amorphous niobium-silicon-sulfur (40 at.% Nb, 13 at.% Si and 47 at.% S)
functional: ML-r2SCAN with HSE06's shift
remark: a learned potential made the glass; this method failed a lab check
estimated Tauc optical gap: 2.28 eV

amorphous B19.7Ge18.9O49.8N11.7
functional: ML-r2SCAN with HSE06's shift
remark: a learned potential made the glass; this method failed a lab check
estimated Tauc optical gap: 4.57 eV

amorphous germanium-antimony-tellurium-selenium (18 at.% Ge, 51 at.% Sb, 16 at.% Te and 15 at.% Se)
functional: ML-r2SCAN with HSE06's shift
remark: a learned potential made the glass; this method failed a lab check
estimated Tauc optical gap: 0.31 eV

amorphous Sr77Mo23 oxynitride with 49% N
functional: ML-r2SCAN with HSE06's shift
remark: a learned potential made the glass; this method failed a lab check
estimated Tauc optical gap: 3.16 eV

amorphous Si52B31Sr17 oxynitride with 24% N
functional: ML-r2SCAN with HSE06's shift
remark: a learned potential made the glass; this method failed a lab check
estimated Tauc optical gap: 5.52 eV

amorphous Si-Bi-Hf-O (cation ratio Si:Bi:Hf = 62:29:9)
functional: ML-r2SCAN with HSE06's shift
remark: a learned potential made the glass; this method failed a lab check
estimated Tauc optical gap: 4.54 eV

amorphous Zr32.7Mg10.9O16.3N40
functional: ML-r2SCAN with HSE06's shift
remark: a learned potential made the glass; this method failed a lab check
estimated Tauc optical gap: 2.80 eV

amorphous Ge29In11Hf60
functional: ML-r2SCAN with HSE06's shift
remark: a learned potential made the glass; this method failed a lab check
estimated Tauc optical gap: 2.55 eV

amorphous Bi-Ta-O (cation ratio Bi:Ta = 51:49)
functional: ML-r2SCAN with HSE06's shift
remark: a learned potential made the glass; this method failed a lab check
estimated Tauc optical gap: 3.95 eV

amorphous Na-doped GeO2 (23 cation % Na)
functional: ML-r2SCAN with HSE06's shift
remark: a learned potential made the glass; this method failed a lab check
estimated Tauc optical gap: 4.21 eV

amorphous (Ge0.94Zr0.06)O2
functional: ML-r2SCAN with HSE06's shift
remark: a learned potential made the glass; this method failed a lab check
estimated Tauc optical gap: 4.98 eV

amorphous Al50Ge19Hf17Zr14 oxide
functional: ML-r2SCAN with HSE06's shift
remark: a learned potential made the glass; this method failed a lab check
estimated Tauc optical gap: 5.39 eV

amorphous Fe95Ca5 oxynitride with 50% N
functional: ML-r2SCAN with HSE06's shift
remark: a learned potential made the glass; this method failed a lab check
estimated Tauc optical gap: 2.85 eV

amorphous Hf47Fe37Al16 oxide
functional: ML-r2SCAN with HSE06's shift
remark: a learned potential made the glass; this method failed a lab check
estimated Tauc optical gap: 4.28 eV

amorphous Si32As15P15Te38
functional: ML-r2SCAN with HSE06's shift
remark: a learned potential made the glass; this method failed a lab check
estimated Tauc optical gap: 0.96 eV

amorphous Sb31Ga4Se56Te9
functional: ML-r2SCAN with HSE06's shift
remark: a learned potential made the glass; this method failed a lab check
estimated Tauc optical gap: 1.18 eV

amorphous Y22.1Si16.7O50.8N10.4
functional: ML-r2SCAN with HSE06's shift
remark: a learned potential made the glass; this method failed a lab check
estimated Tauc optical gap: 4.82 eV

amorphous Zn44Ga26W16In14 oxide
functional: ML-r2SCAN with HSE06's shift
remark: a learned potential made the glass; this method failed a lab check
estimated Tauc optical gap: 3.55 eV

amorphous La40.6Zn10.8O2.4N46.2
functional: ML-r2SCAN with HSE06's shift
remark: a learned potential made the glass; this method failed a lab check
estimated Tauc optical gap: 2.44 eV

amorphous magnesium-antimony-tellurium-sulfur (19 at.% Mg, 8 at.% Sb, 68 at.% Te and 5 at.% S)
functional: ML-r2SCAN with HSE06's shift
remark: a learned potential made the glass; this method failed a lab check
estimated Tauc optical gap: 0.88 eV

amorphous B-doped BaO (12 cation % B)
functional: ML-r2SCAN with HSE06's shift
remark: a learned potential made the glass; this method failed a lab check
estimated Tauc optical gap: 3.63 eV

amorphous Te66Zr34 oxide
functional: ML-r2SCAN with HSE06's shift
remark: a learned potential made the glass; this method failed a lab check
estimated Tauc optical gap: 3.75 eV

amorphous Al33.7Ba4.1Sr4.1Ca3.6O38.7N15.8
functional: ML-r2SCAN with HSE06's shift
remark: a learned potential made the glass; this method failed a lab check
estimated Tauc optical gap: 4.23 eV

amorphous Si80Al20 oxynitride with 50% N
functional: ML-r2SCAN with HSE06's shift
remark: a learned potential made the glass; this method failed a lab check
estimated Tauc optical gap: 5.20 eV

amorphous Si-Ti-Al-Zr-O (cation ratio Si:Ti:Al:Zr = 59:18:17:6)
functional: ML-r2SCAN with HSE06's shift
remark: a learned potential made the glass; this method failed a lab check
estimated Tauc optical gap: 4.64 eV

amorphous tantalum-indium-germanium-tellurium (27 at.% Ta, 7 at.% In, 29 at.% Ge and 37 at.% Te)
functional: ML-r2SCAN with HSE06's shift
remark: a learned potential made the glass; this method failed a lab check
estimated Tauc optical gap: 1.29 eV

amorphous germanium-antimony-tellurium-selenium (18 at.% Ge, 24 at.% Sb, 15 at.% Te and 43 at.% Se)
functional: ML-r2SCAN with HSE06's shift
remark: a learned potential made the glass; this method failed a lab check
estimated Tauc optical gap: 1.03 eV

amorphous Ge43W40Se17
functional: ML-r2SCAN with HSE06's shift
remark: a learned potential made the glass; this method failed a lab check
estimated Tauc optical gap: 1.85 eV

amorphous bismuth-antimony-selenium (35 at.% Bi, 7 at.% Sb and 58 at.% Se)
functional: ML-r2SCAN with HSE06's shift
remark: a learned potential made the glass; this method failed a lab check
estimated Tauc optical gap: 1.36 eV

amorphous Zn/Zr-doped Ta2O5 (19 cation % Zn and 5 cation % Zr)
functional: ML-r2SCAN with HSE06's shift
remark: a learned potential made the glass; this method failed a lab check
estimated Tauc optical gap: 4.71 eV

amorphous Hf-Sr-Al-O (cation ratio Hf:Sr:Al = 61:31:8)
functional: ML-r2SCAN with HSE06's shift
remark: a learned potential made the glass; this method failed a lab check
estimated Tauc optical gap: 5.52 eV

amorphous W15.5Ca11.6Ge8.1O45.3N19.4
functional: ML-r2SCAN with HSE06's shift
remark: a learned potential made the glass; this method failed a lab check
estimated Tauc optical gap: 3.63 eV